{"formula": "Be7P3ON9", "sg": "No. 25", "xc": "ML-r2SCAN+rVV10 shifted to the HSE06 gap", "onset of direct absorption at 1 per μm [eV]": 6.42}
{"formula": "GeWO4", "sg": "No. 198", "xc": "ML-r2SCAN shifted to the HSE06 gap", "onset of direct absorption at 1 per μm [eV]": 4.88}
{"formula": "TiGeO4", "sg": "No. 5", "xc": "ML-r2SCAN+U shifted to the HSE06 gap", "onset of direct absorption at 1 per μm [eV]": 5.67}
{"formula": "HgMnZrSe4", "sg": "Imma", "xc": "ML-r2SCAN shifted to the HSE06 gap", "onset of direct absorption at 1 per μm [eV]": 0.95}
{"formula": "TlBTe4", "sg": "No. 15", "xc": "ML-r2SCAN+rVV10 shifted to the HSE06 gap", "onset of direct absorption at 1 per μm [eV]": 1.33}
{"formula": "BiRhF6 (bismuth rhodium fluoride)", "sg": "No. 12", "xc": "ML-r2SCAN+rVV10 shifted to the HSE06 gap", "onset of direct absorption at 1 per μm [eV]": 3.70}
{"formula": "Li5Zn4MnO10 (lithium zinc manganese oxide)", "sg": "No. 2", "xc": "ML-r2SCAN+U shifted to the HSE06 gap", "onset of direct absorption at 1 per μm [eV]": 1.38}
{"formula": "C10Li21NO7", "sg": "No. 4", "xc": "ML-r2SCAN+rVV10 shifted to the HSE06 gap", "onset of direct absorption at 1 per μm [eV]": 2.76}
{"formula": "CdLiPSe4", "sg": "No. 82", "xc": "ML-r2SCAN+rVV10 shifted to the HSE06 gap", "onset of direct absorption at 1 per μm [eV]": 3.19}
{"formula": "Ag2BSbS4", "sg": "No. 38", "xc": "ML-r2SCAN shifted to the HSE06 gap", "onset of direct absorption at 1 per μm [eV]": 2.07}
{"formula": "K2NaTh3BiCl18", "sg": "Cmc21", "xc": "ML-r2SCAN+rVV10 shifted to the HSE06 gap", "onset of direct absorption at 1 per μm [eV]": 5.06}
{"formula": "ScInCrF6 (scandium indium chromium fluoride)", "sg": "No. 5", "xc": "ML-r2SCAN+U shifted to the HSE06 gap", "onset of direct absorption at 1 per μm [eV]": 4.05}
{"formula": "CaAl2TiO6 (calcium aluminum titanium oxide)", "sg": "No. 15", "xc": "ML-r2SCAN shifted to the HSE06 gap", "onset of direct absorption at 1 per μm [eV]": 5.63}
{"formula": "C11H4F3NS", "sg": "No. 2", "xc": "ML-r2SCAN+rVV10 shifted to the HSE06 gap", "onset of direct absorption at 1 per μm [eV]": 2.80}
{"formula": "RbRh5S8 (rubidium rhodium sulfide)", "sg": "No. 12", "xc": "ML-r2SCAN shifted to the HSE06 gap", "onset of direct absorption at 1 per μm [eV]": 1.61}
{"formula": "AgInGeSe4", "sg": "I-4", "xc": "ML-r2SCAN shifted to the HSE06 gap with spin–orbit coupling", "onset of direct absorption at 1 per μm [eV]": 1.88}
{"formula": "InBiO2S", "sg": "No. 99", "xc": "ML-r2SCAN shifted to the HSE06 gap", "onset of direct absorption at 1 per μm [eV]": 3.08}
{"formula": "Bi2ScGdO6 (bismuth scandium gadolinium oxide)", "sg": "No. 4", "xc": "ML-r2SCAN+U shifted to the HSE06 gap", "onset of direct absorption at 1 per μm [eV]": 4.30}
{"formula": "Sr3GaSb3 (strontium gallium antimonide)", "sg": "No. 62", "xc": "ML-r2SCAN+rVV10 shifted to the HSE06 gap", "onset of direct absorption at 1 per μm [eV]": 1.00}
{"formula": "Rb3K3SrI8 (rubidium potassium strontium iodide)", "sg": "No. 166", "xc": "ML-r2SCAN+rVV10 shifted to the HSE06 gap", "onset of direct absorption at 1 per μm [eV]": 5.02}
{"formula": "RuSiSe", "sg": "No. 14", "xc": "ML-r2SCAN+rVV10 shifted to the HSE06 gap", "onset of direct absorption at 1 per μm [eV]": 1.40}
{"formula": "LiP4N7", "sg": "No. 15", "xc": "ML-r2SCAN shifted to the HSE06 gap", "onset of direct absorption at 1 per μm [eV]": 6.02}
{"formula": "PtIr2Co3Ba6O18", "sg": "No. 164", "xc": "ML-r2SCAN+U shifted to the HSE06 gap", "onset of direct absorption at 1 per μm [eV]": 1.53}
{"formula": "Ag2CoB2O6", "sg": "No. 12", "xc": "ML-r2SCAN+U shifted to the HSE06 gap", "onset of direct absorption at 1 per μm [eV]": 1.38}
{"formula": "FrSbBr6", "sg": "No. 15", "xc": "ML-r2SCAN+rVV10 shifted to the HSE06 gap", "onset of direct absorption at 1 per μm [eV]": 2.07}
{"formula": "K6O5AsBr", "sg": "No. 216", "xc": "ML-r2SCAN+rVV10 shifted to the HSE06 gap", "onset of direct absorption at 1 per μm [eV]": 3.02}
{"formula": "Ba2IrF8 (barium iridium fluoride)", "sg": "No. 12", "xc": "ML-r2SCAN shifted to the HSE06 gap", "onset of direct absorption at 1 per μm [eV]": 3.06}
{"formula": "KTiI3", "sg": "P1", "xc": "ML-r2SCAN+U+rVV10 shifted to the HSE06 gap", "onset of direct absorption at 1 per μm [eV]": 2.75}
{"formula": "In3TlH18N6Cl10", "sg": "No. 111", "xc": "ML-r2SCAN+rVV10 shifted to the HSE06 gap", "onset of direct absorption at 1 per μm [eV]": 4.28}
{"formula": "Gd2SrRhO6", "sg": "P21/c", "xc": "ML-r2SCAN shifted to the HSE06 gap", "onset of direct absorption at 1 per μm [eV]": 1.75}
{"formula": "Tl2Re3S6 (thallium rhenium sulfide)", "sg": "No. 15", "xc": "ML-r2SCAN shifted to the HSE06 gap", "onset of direct absorption at 1 per μm [eV]": 2.12}
{"formula": "MgZrO3 (magnesium zirconium oxide)", "sg": "No. 14", "xc": "ML-r2SCAN shifted to the HSE06 gap", "onset of direct absorption at 1 per μm [eV]": 6.06}